## monoclinic Nb2O5 (100)/cubic BaSnO3 (110) heterointerface
ML-r2SCAN+rVV10 with HSE06 band edges results
valence offset (film less substrate): 0.2 eV

## Fddd RuAl2(001) on Imm2 SrSi6N8(010)
ML-r2SCAN+rVV10 with HSE06 band edges results
valence offset (film less substrate): 2.5 eV

## hexagonal AlN (11-20)/rhombohedral Ga2O3 (10-11) heterointerface
ML-r2SCAN+rVV10 with HSE06 band edges results
valence offset (film less substrate): 1.4 eV

## Fm-3m CaF2(110) on Ia-3 In2O3(110)
ML-r2SCAN+rVV10 with HSE06 band edges results
valence offset (film less substrate): -2.6 eV

## M'-GdTaO4 (001)/tetragonal K2PdCl4 (201) heterointerface
ML-r2SCAN+rVV10 with HSE06 band edges results
remark: 4f levels left out
valence offset (film less substrate): -0.9 eV

## rhombohedral RbLuS2 (10-14)/α-SeO2 (100) heterointerface
ML-r2SCAN+rVV10 with HSE06 band edges results
valence offset (film less substrate): 3.2 eV

## R-3m SnSb2Te4(0001) on Fd-3m Si(100)
ML-r2SCAN+rVV10 with HSE06 band edges results
valence offset (film less substrate): 0.4 eV

## cubic GaAs (110)/β-K2SO4 (001) heterointerface
ML-r2SCAN+rVV10 with HSE06 band edges results
valence offset (film less substrate): 2.7 eV

## rhombohedral ZnSnF6 (11-20)/hexagonal CaP (10-10) heterointerface
ML-r2SCAN+rVV10 with HSE06 band edges results
valence offset (film less substrate): -5.6 eV

## Pca21 ZrO2(100) on I4/mmm Bi2O2Te(103)
ML-r2SCAN+rVV10 with HSE06 band edges results
valence offset (film less substrate): -3.2 eV

## M'-GdTaO4 (001)/antifluorite Li2O (111) heterointerface
ML-r2SCAN+rVV10 with HSE06 band edges results
remark: 4f levels left out
valence offset (film less substrate): -1.9 eV

## Imma Zn2SnO4(100) [spinel (110)] on R-3m B6O(01-12)
ML-r2SCAN+rVV10 with HSE06 band edges results
valence offset (film less substrate): -1.7 eV